Compound & Symmetry & System & Method & Remark & Result \\
\hline
PdSn$_4$ contact on ZnSe (001) & - & - & ML-r²SCAN with HSE06 band edges & this method failed a lab check & electron barrier 0.98 eV \\
R-3m Sb2Te3(0001) on Pnma BiCuS2(001) & - & - & ML-r²SCAN+rVV10 with HSE06 band edges & - & valence offset (film less substrate) 0.94 eV \\
MgAl2SiO6 & P21/c & - & ML-r²SCAN & - & electron effective mass 0.42 electron masses \\
interface between a-Ba$_2$Ta$_2$O$_7$ and GaN & - & - & ML-r²SCAN with hybrid band edges & a learned potential made the glass; this method failed a lab check & electron barrier 1.89 eV \\
amorphous Ta0.8Zr0.2O2.4 on monolayer MoS2 & - & - & ML-r²SCAN with hybrid band edges & a learned potential made the glass; this method failed a lab check & electron barrier 1.21 eV \\
InTcO3 & P21/c & - & ML-r²SCAN & - & mean lattice thermal conductivity with one isotope of each element at 300 K by the Boltzmann equation in r2SCAN 2.90 W/(m K) \\
thorium monosilicide & Pnma, No. 62 & (100) face & ML-r²SCAN & - & work function 2.78 eV \\
Mg$_3$HgTe$_4$ & P$\bar{4}$3m, No. 215 & Ni atom occupying a Te lattice site & ML-HSE06 & further charges may be stable & transition level above valence band (0/-1) 1.41 eV \\